Estimates from a network trained on simulations (not first-principles results)

ML-r²SCAN shifted to the HSE06 gap with spin–orbit coupling predicts that BeMnI₂Br₂ (space group C2/m, No. 12) has an Abbe's number of 25.5.